Cd$_{3}$Ti gate on a-HfO$_{2}$; ML-r²SCAN (remark: a learned potential made the glass); work of separation with slabs frozen at the interface geometry: 1.59 J m-2
crystalline HfLu gate on a-Al$_{2}$O$_{3}$; ML-r²SCAN (remark: a learned potential made the glass); work of separation with slabs frozen at the interface geometry: 4.52 J m-2
GaRu gate on a-SiO$_{2}$; ML-r²SCAN (remark: a learned potential made the glass); work of separation with slabs frozen at the interface geometry: 0.17 J m-2
Mo3Ba on amorphous HfO2; ML-r²SCAN (remark: a learned potential made the glass); work of separation with slabs frozen at the interface geometry: 2.20 J m-2
largely disordered LaNi on amorphous HfO2; ML-r²SCAN (remark: a learned potential made the glass); work of separation with slabs frozen at the interface geometry: 3.40 J m-2
Ti$_{3}$Ta gate on a-ZrO$_{2}$, with 2 O/nm² at the interface; ML-r²SCAN (remark: a learned potential made the glass); work of separation with slabs frozen at the interface geometry: 4.45 J m-2
AlOs on amorphous HfO2; ML-r²SCAN (remark: a learned potential made the glass); work of separation with slabs frozen at the interface geometry: 2.61 J m-2
Cd on amorphous Al2O3 with 4.5 O/nm² between them; ML-r²SCAN (remark: a learned potential made the glass); work of separation with slabs frozen at the interface geometry: 2.66 J m-2
Mn$_{3}$Zr gate on a-HfO$_{2}$; ML-r²SCAN (remark: a learned potential made the glass); work of separation with slabs frozen at the interface geometry: 3.32 J m-2
crystalline Nb3ScN4 on amorphous Al2O3 with 7 O/nm² between them; ML-r²SCAN (remark: a learned potential made the glass); work of separation with slabs frozen at the interface geometry: 3.82 J m-2
crystalline La$_{3}$WN$_{4}$ gate on a-ZrO$_{2}$, with 7 O/nm² at the interface; ML-r²SCAN (remark: a learned potential made the glass); work of separation with slabs frozen at the interface geometry: 3.87 J m-2
PbSr gate on a-ZrO$_{2}$; ML-r²SCAN (remark: a learned potential made the glass); work of separation with slabs frozen at the interface geometry: 2.04 J m-2
crystalline Nb$_{3}$YN$_{4}$ gate on a-Al$_{2}$O$_{3}$; ML-r²SCAN (remark: a learned potential made the glass); work of separation with slabs frozen at the interface geometry: 1.56 J m-2
Mg3Re on amorphous HfSiO4; ML-r²SCAN (remark: a learned potential made the glass); work of separation with slabs frozen at the interface geometry: 1.45 J m-2
crystalline Hf$_{3}$Mg gate on a-ZrO$_{2}$; ML-r²SCAN (remark: a learned potential made the glass); work of separation with slabs frozen at the interface geometry: 4.22 J m-2
LaPt gate on a-Al$_{2}$O$_{3}$; ML-r²SCAN (remark: a learned potential made the glass); work of separation with slabs frozen at the interface geometry: 2.33 J m-2